orthorhombic CsLiMgH4 in Pba2
functional: ML-r²SCAN
magnetic moment: 0.000 Bohr magnetons per atom

orthorhombic Ga5Co3AgRh in Cccm
functional: ML-r²SCAN
N(EF): 0.275 per eV per atom

tetragonal Sr5As3F in I4/mcm
functional: ML-r²SCAN
polaron effective mass m*p (electron): 0.281 m_e

TaCu2In in P4/mmm
functional: ML-r²SCAN
bulk modulus under hydrostatic loading: 147 GPa